Properties predicted by machine learning:

formula & space group & functional & result \\
\hline
Hf (10$\bar{1}$0) grown on HfB$_{12}$ (100) & - & ML-r2SCAN+rVV10 & contact potential -0.87 eV \\
hexagonal Y$_{3}$NiSr$_{3}$Ge$_{2}$ & P$\bar{6}$2m & ML-r2SCAN & density 4.67 g/cm³ \\
Pd6Ag3Sb & P21/m & ML-r2SCAN & cohesive energy 3.78 eV/atom \\
trigonal HfTiNbNi$_{8}$Mo$_{2}$ & P$\bar{3}$m1 & ML-r2SCAN & reflectance (450 nm) 58.9 % \\
hexagonal La$_{3}$Nb$_{2}$Ag$_{3}$ & P6$_{3}$/mcm & ML-r2SCAN & highest plasma frequency 2.84 eV \\
orthorhombic La$_{2}$NiPtSi$_{4}$ & Amm2 & ML-r2SCAN & resistivity times mean free path along worst axis 29.6 ×10⁻¹⁶ Ω m² \\
hexagonal Sr$_{3}$Si$_{2}$MoO$_{9}$ & P6$_{3}$ & ML-r2SCAN+U shifted to the HSE06 gap & efficiency of an ideal solar cell 0.5 μm thick by direct absorption 3.6 % \\
trigonal Ti$_{5}$Ir$_{4}$Al & P3m1 & ML-r2SCAN & spin polarisation of current 10 % \\